Approximate values: calculated results with some random noise added.

In the approximate hybrid DFT (HSE06) description of a substitutional F impurity at the O site paired with a substitutional Ca impurity at the La site in rhombohedral AlLaO3, the pairing energy (neutral defects, energy cost of separating the pair) is 5.5 eV.
With the approximate hybrid DFT (HSE06) functional, the pairing energy (neutral defects, energy cost of separating the pair) for a H interstitial paired with a H interstitial in zincite (OZn) works out to 0.0 eV.
Approximate hybrid DFT (HSE06) predicts the pairing energy (neutral defects, energy cost of separating the pair) for Sn on In's site next to Te on As's site in CuAu-I ordered InGaAs2 (P-4m2, an ordered alloy) to be about -0.3 eV.
For Si on Ga's site next to Sn on Ga's site in β-Ga2O3 (C2/m), the pairing energy (neutral defects, energy cost of separating the pair) expected from approximate hybrid DFT (HSE06) is about -0.22 eV.
In this work, the pairing energy (neutral defects, energy cost of separating the pair) for a H interstitial paired with a substitutional Si impurity at the B site in cubic AsB (No. 216) at the approximate hybrid DFT (HSE06) level is about 2.0 eV.
At the approximate hybrid DFT (HSE06) level, the pairing energy (neutral defects, energy cost of separating the pair) for the S vacancy paired with a substitutional Se impurity at the S site in 2H-MoS2 is about -0.1 eV.
Applied to a substitutional Sc impurity at the Zr site paired with a substitutional Mg impurity at the Zr site in baddeleyite (O2Zr) (remark: the host may rearrange around Mg_Zr–Sc_Zr(0)), approximate hybrid DFT (HSE06) gives the pairing energy (neutral defects, energy cost of separating the pair) as about 1.46 eV.
Density functional theory with approximate hybrid DFT (HSE06) puts the pairing energy (neutral defects, energy cost of separating the pair) for the O vacancy paired with a substitutional Al impurity at the Hf site in monoclinic HfO4Zr (No. 7, ordered alloy) at 3.55 eV.
Within approximate hybrid DFT (HSE06), the pairing energy (neutral defects, energy cost of separating the pair) for a substitutional Sb impurity at the Ge site paired with a substitutional Ga impurity at the Ge site in rutile GeO2 comes to 4.13 eV.
Approximate hybrid DFT (HSE06) predicts the pairing energy (neutral defects, energy cost of separating the pair) for a substitutional F impurity at the O site paired with a substitutional C impurity at the O site in bixbyite In2O3 to be 0.26 eV.
Question: For a Si-on-C antisite paired with a substitutional Mg impurity at the Si site in 4H-CSi, what is the pairing energy (neutral defects, energy cost of separating the pair) in approximate hybrid DFT (HSE06)? Answer: about 1.7 eV.
The approximate hybrid DFT (HSE06) result for the pairing energy (neutral defects, energy cost of separating the pair) of an O interstitial paired with a substitutional Sn impurity at the Ga site in monoclinic Ga2O3 is about 1.15 eV.
The pairing energy (neutral defects, energy cost of separating the pair) that approximate hybrid DFT (HSE06) assigns to the C vacancy paired with a substitutional O impurity at the C site in 3C-CSi is 1.76 eV.
The short answer is that the approximate hybrid DFT (HSE06) pairing energy (neutral defects, energy cost of separating the pair) for the N vacancy paired with a substitutional Al impurity at the Ga site in wurtzite GaN is about -0.42 eV.
Based on approximate hybrid DFT (HSE06), the pairing energy (neutral defects, energy cost of separating the pair) for P on Si's site next to interstitial O in alpha-quartz SiO2 (P3221) is estimated at about 3.50 eV.
For a C interstitial paired with a substitutional Pt impurity in diamond cubic Si (remark: Pt_Si–C_i(0) can rearrange into a lower defect; the host may rearrange around Pt_Si–C_i(0); Pt_Si–C_i can rearrange into a lower defect), the approximate hybrid DFT (HSE06) pairing energy (neutral defects, energy cost of separating the pair) is 1.6 eV.
